Rough figures, taken from calculations and perturbed at random

{"formula": "ferroelectric orthorhombic HfO2", "case": "complex of a La atom occupying a Hf site and a vacancy on the O site", "xc": "approximate HSE06", "+2/+1 ionization level above the VBM [eV]": 0.38}